Neural-network predictions for known or invented materials (not simulated directly)

Crystal & Symmetry & System & Functional & Remark & Result \\
\hline
LuSn/a-Al$_2$O$_3$ interface & - & - & ML-r²SCAN & a learned potential made the glass & work of adhesion W$_{ad}$ for rigid separation 2.14 J/m^2 \\
Cl$_6$K$_4$Mn & Im$\bar{3}$m, #229 & - & ML-r2SCAN+U+rVV10 & - & K$_0$ 22.3 GPa \\
Cs$_3$InRbS$_8$Y$_3$ & P2$_1$3, #198 & - & ML-r2SCAN+rVV10 & without LO-TO splitting & maximum zone-center phonon frequency (no LO-TO splitting) 334 1/cm \\
a-Nb$_{0.9}$Nd$_{0.1}$O$_{2.4}$/4H-SiC insulator-semiconductor interface & - & - & ML-r2SCAN with hybrid band edges & a learned potential made the glass; this method failed a lab check; 4f levels left out & conduction band offset (CBO, Nb$_{0.9}$Nd$_{0.1}$O$_{2.4}$ relative to 4H-SiC) -0.17 eV \\
CuNa$_3$Nb$_2$O$_{12}$Sb$_2$ & R$\bar{3}$, #148 & (12$\bar{3}$2) face & an ML model of the study of adsorption in HSE06+D4 (starting from r2SCAN's structures) & - & H$_2$O adsorption energy (HSE06+D4) -0.90 eV \\
GaAs–In$_{0.25}$Ga$_{0.75}$As$_{0.3125}$P$_{0.6875}$ heterointerface (substrate: InP(110)) & - & - & ML-HSE06 + spin-orbit coupling & this method failed a lab check & valence band step from In$_{0.25}$Ga$_{0.75}$As$_{0.3125}$P$_{0.6875}$ to GaAs 0.22 eV \\
a-Ge$_{0.6}$Zr$_{0.4}$O$_2$/1L-WS$_2$ insulator-semiconductor interface & - & - & ML-r2SCAN with hybrid band edges & a learned potential made the glass; this method failed a lab check & conduction band offset (CBO, Ge$_{0.6}$Zr$_{0.4}$O$_2$ relative to WS$_2$) 0.91 eV \\
orthorhombic PbZrO$_3$(001) with a tetragonal ZrH$_2$(112) overlayer & - & - & ML-r2SCAN+rVV10 with HSE06 band edges & this method failed a lab check & Schottky barrier Φ$_n$ 0.17 eV \\
chalcopyrite GaSb$_{0.5}$As$_{0.5}$ & - & C-on-Sb substitution, at the allowed chemical potentials that minimize its formation energy & ML-r2SCAN+rVV10 with HSE06 band edges & further charges may be stable & defect formation energy at mid-gap 1.68 eV \\
Co$_3$Ge & I4/mmm, #139 & - & ML-r²SCAN & - & ħω_p 6.04 eV \\
Nd3MoO6(BO3) & P63 & - & ML-r²SCAN & - & static dielectric constant κ 14.6 \\
In$_x$Al$_{1-x}$P (x = 0.375)–In$_x$Ga$_{1-x}$As (x = 0.1875) heterointerface (substrate: InP(001)) & - & - & ML-HSE06 + spin-orbit coupling & this method failed a lab check & valence band step from In$_{0.1875}$Ga$_{0.8125}$As to In$_{0.375}$Al$_{0.625}$P -0.65 eV \\
a-TeO$_2$-ZrO$_2$-PbO-Bi$_2$O$_3$ (35.5 mol% ZrO$_2$, 16.1 mol% PbO and 7.5 mol% Bi$_2$O$_3$, balance TeO$_2$) & - & - & ML-r2SCAN+rVV10 & a learned potential made the glass & dens. 6.12 g cm⁻³ \\
trigonal Ag$_2$BaS$_2$(10$\bar{1}$1) covered by cubic AgBr(100) & - & - & ML-r2SCAN+rVV10 with HSE06 band edges & - & valence band step from Ag$_2$BaS$_2$ to AgBr -0.03 eV \\
rhombohedral LaAlO$_3$(01$\bar{1}$2) covered by hexagonal WS$_2$(0001) & - & - & ML-r2SCAN+rVV10 with HSE06 band edges & - & valence band step from LaAlO$_3$ to WS$_2$ 0.49 eV \\
MoSSe & P$\bar{3}$m1, #164 & H interstitial & ML-DD-RSH-CAM & further charges may be stable & E(0/-) - E$_{VBM}$ 1.18 eV \\